Surrogate-model predictions

cubic CuAu3(100) grown on tetragonal K2MgH4(001) was studied in ML-estimated r2SCAN+rVV10 (remark: this method failed a lab check: work of separation), where its work of interfacial separation equals 1 J/m2.

cubic MgPd(100) grown on cubic CoSi2(111) was studied in ML-estimated r2SCAN+rVV10, where its work of interfacial separation equals 3.4 J/m2.

Within ML-estimated r2SCAN+rVV10, cubic Mo3Ge(110) grown on rhombohedral Ni3C(01-12) is found to have a work of interfacial separation of 5.2 J/m2.

Within ML-estimated r2SCAN+rVV10, P4/nmm CuMnAs(001) on Fm-3m Co2MnSi(211) is found to have a work of interfacial separation of 3.3 J/m2.

Within ML-estimated r2SCAN+rVV10, R-3m SrSn2As2(0001) on P42/mnm TaO2(101) is found to have a work of interfacial separation of 0.6 J/m2.

hexagonal VB2(10-12) grown on orthorhombic PdSe2(001) was studied in ML-estimated r2SCAN+rVV10 (remark: this method failed a lab check: work of separation), where its work of interfacial separation equals 2.3 J/m2.

Within ML-estimated r2SCAN+rVV10, rhombohedral InBO3(10-14) grown on rhombohedral IrF3(10-14) is found to have a work of interfacial separation of 2.9 J/m2.

Cu(111) on VC(001) (rock salt structure) was studied in ML-estimated r2SCAN+rVV10 (remark: this method has passed no lab check, and failed one on pairs that react), where its work of separation (WoS) equals 2.5 J/m2.

tetragonal CuAl2(211) grown on tetragonal AgGaTe2(110) was studied in ML-estimated r2SCAN+rVV10 (remark: this method failed a lab check: work of separation), where its work of interfacial separation equals 1.1 J/m2.

Within ML-estimated r2SCAN+rVV10, hexagonal YCu5(0001) grown on cubic Cs(111) is found to have a work of interfacial separation of 0.8 J/m2.

Within ML-estimated r2SCAN+rVV10, hexagonal TaGe2(10-10) grown on orthorhombic BiInO3(010) (remark: this method failed a lab check: work of separation) is found to have a work of interfacial separation of 2.1 J/m2.

Within ML-estimated r2SCAN+rVV10, tetragonal W2B(001) grown on cubic PtIn2(111) is found to have a work of interfacial separation of 3 J/m2.

Within ML-estimated r2SCAN+rVV10, cubic Na(100) grown on rhombohedral Ni3S2(10-11) is found to have a work of interfacial separation of 1.2 J/m2.

Within ML-estimated r2SCAN+rVV10, monoclinic Ba2Bi2O5(100) grown on rhombohedral CaUO4(01-12) is found to have a work of interfacial separation of 0.7 J/m2.

Within ML-estimated r2SCAN+rVV10, P6/mmm MgB2(0001) on C2/c Ta2O5(100) (remark: this method failed a lab check: work of separation) is found to have a work of interfacial separation of 1.1 J/m2.

the aluminium diboride-type YB2(10−11)/CoAl(110) interface was studied in ML-estimated r2SCAN+rVV10 (remark: this method has passed no lab check, and failed one on pairs that react), where its work of separation (WoS) equals 3 J/m2.

hexagonal V2AlC(0001) grown on orthorhombic Pd3S(001) was studied in ML-estimated r2SCAN+rVV10, where its work of interfacial separation equals 4.1 J/m2.

Within ML-estimated r2SCAN+rVV10, TiO2(101) (I41/amd) grown on orthorhombic BaI2(001) is found to have a work of interfacial separation of 0.4 J/m2.

TaN(10-10) (P-6m2) grown on rhombohedral TlSbTe2(01-12) was studied in ML-estimated r2SCAN+rVV10 (remark: this method failed a lab check: work of separation), where its work of interfacial separation equals 0.5 J/m2.

hexagonal Ni3N(0001) grown on tetragonal AlGaAs2(001) [zincblende (100)] was studied in ML-estimated r2SCAN+rVV10 (remark: this method failed a lab check: work of separation), where its work of interfacial separation equals 2.4 J/m2.

tetragonal Ba2ZrO4(001) grown on tetragonal ZnIn2Te4(100) was studied in ML-estimated r2SCAN+rVV10, where its work of interfacial separation equals 0.3 J/m2.

Within ML-estimated r2SCAN+rVV10, cubic Ni3Ge(110) grown on cubic Ag(100) is found to have a work of interfacial separation of 2.8 J/m2.

cubic VIr3(110) grown on trigonal SiO2(10-10) was studied in ML-estimated r2SCAN+rVV10 (remark: this method failed a lab check: work of separation), where its work of interfacial separation equals 3.1 J/m2.

Within ML-estimated r2SCAN+rVV10, cubic CdTe(110) grown on tetragonal AgInSe2(101) is found to have a work of interfacial separation of 0.5 J/m2.

Within ML-estimated r2SCAN+rVV10, cubic CuAu3(100) grown on cubic CdS(100) (remark: this method failed a lab check: work of separation) is found to have a work of interfacial separation of 1.8 J/m2.

Within ML-estimated r2SCAN+rVV10, the GeO2(101) (rutile type)/CoAl(110) interface (remark: this method failed a lab check: a work of adhesion's change between two substrates) is found to have a work of separation (WoS) of 2.3 J/m2.

cubic NiAl(111) grown on cubic ErMg(111) was studied in ML-estimated r2SCAN+rVV10, where its work of interfacial separation equals 3.4 J/m2.

monoclinic NbTe2(20-1) grown on monoclinic TaSb2(10-1) was studied in ML-estimated r2SCAN+rVV10, where its work of interfacial separation equals 0.5 J/m2.

Within ML-estimated r2SCAN+rVV10, orthorhombic PtGe2(010) grown on tetragonal Ni3P(100) is found to have a work of interfacial separation of 2.5 J/m2.

Within ML-estimated r2SCAN+rVV10, GaSe(0001) (P-6m2) grown on orthorhombic BaAu2P4(001) is found to have a work of interfacial separation of 0.2 J/m2.

hexagonal PdTe(0001) grown on cubic Rb2SnCl6(111) was studied in ML-estimated r2SCAN+rVV10 (remark: this method failed a lab check: work of separation), where its work of interfacial separation equals 0.2 J/m2.

P4mm BaTiO3(110) on P-3m1 BaMg2As2(0001) was studied in ML-estimated r2SCAN+rVV10, where its work of interfacial separation equals 1 J/m2.